Calculated results with some random noise added

monoclinic ZrO2 (space group P21/c), substitutional Y on the Zr site and F occupying one O site on neighbouring sites by approximate HSE06 → charge-conserving binding energy for F_O(+1) + Y_Zr(-1) → F_O–Y_Zr(0) 0.79 eV
4H-SiC, P on C's site next to S on C's site by approximate HSE06 → pair binding energy at total charge +3 -1.25 eV
diamond cubic Si, nearest-neighbor pair of a Cr_i interstitial and carbon substituting for silicon by approximate HSE06 → binding energy for E_F pinned at the valence band's top -0.14 eV
MgO (space group Fm-3m), Ga on Mg's site next to N on O's site by approximate HSE06 → reaction energy gain for Ga_Mg(+1) + N_O(-1) → Ga_Mg–N_O(0) 1.34 eV
HfZrO4 (space group Pc), C_O-Y_Zr pair, an ordered alloy by approximate HSE06 → energy released by the reaction C_O(-1) + Y_Zr(-1) → C_O–Y_Zr(-2) -0.07 eV
wurtzite GaN, Fe-on-Ga substitution adjacent to one In atom in place of a host Ga atom by approximate HSE06 → binding energy (positive if they attract) (Fe_Ga(0) + In_Ga(0) → Fe_Ga–In_Ga(0)) -0.35 eV
tetragonal SrTiO3, nearest-neighbor pair of the Sr vacancy and La on the Sr site by approximate HSE06 (remark: sensitive to the host's soft mode; the perfect host can distort, which the reference lacks) → defect-pair binding energy for La_Sr(+1) + v_Sr(-2) → La_Sr–v_Sr(-1) -0.22 eV
theta-Al2O3, N substituting for O next to a single O vacancy by approximate HSE06 (remark: a lower state of N_O–v_O(+2) may be missing) → binding energy (positive if they attract) (N_O(0) + v_O(+2) → N_O–v_O(+2)) 0.06 eV